a-Ga27.7Y15.6O40.3N16.4 | an ML model of a learned potential | density (d) 4.73 g/cm3
ordered In0.5Al0.5N (space group I-42d, No. 122), N self-interstitial | ML-r2SCAN with HSE06 band edges (remark: further charges may be stable) | (−/0) defect level above the top of the valence band 2.46 eV
InZn3AgS5 (space group C2221, No. 20) | ML-r2SCAN+rVV10 (remark: without LO-TO splitting) | ω_max(Γ) 354 cm⁻¹
a-Si-Ba-Ti-La-O (cation ratio Si:Ba:Ti:La = 62:18:14:6) | ML-r2SCAN+rVV10 (remark: a learned potential made the glass) | tensile modulus 61 GPa
BaAs2F12(100) surface (space group P-4m2, No. 115) | ML-r2SCAN+rVV10 | ionisation energy 10.27 eV
TaYLaSbO8(10-2) surface (space group P21/c, No. 14), from the bulk band edges | ML-HSE06 | ionisation energy 7.78 eV
film of Tl3Y on a-SiO2 | ML-r2SCAN (remark: a learned potential made the glass) | ideal work of separation with unrelaxed surfaces 0.37 J/m2
Pt8CaNaGe2(203) surface (space group P4/nmm, No. 129) | ML-r2SCAN | electron work function 4.50 eV